A fitted model's guesses for possibly hypothetical materials

We ran ML-r²SCAN+rVV10 on triclinic NaBa$_6$Cs$_2$As$_3$O$_3$ [P$\bar{1}$] and found that its c$_v$ at 298 K is 0.260 J/(g K).

We ran ML-r²SCAN on MnNiCuTi [F-43m] and found that its absorptive part of the interband relative permittivity at 1 eV is 29.2.

When monoclinic In$_3$LaO$_3$ [P2$_1$/m] is calculated with ML-r²SCAN, the DOS(E$_F$) is 0.123 per eV per atom.

When tetragonal MnNbHf$_2$ [P4/mmm] is calculated with ML-r²SCAN, the max. atomic-sphere spin moment m$_s$ is 3.63 Bohr magnetons.